# Output of a DFT surrogate for materials that may not exist (not calculations)

ML-DFT (r2SCAN) run on Cd2SeTe (110) covered by Zr3Au finished: interface energy = -0.11 J/m2
ML-r²SCAN+rVV10 run on Ba2La2O5 [Cmcm], (130) surface finished: E_vac − E_VBM = 3.54 eV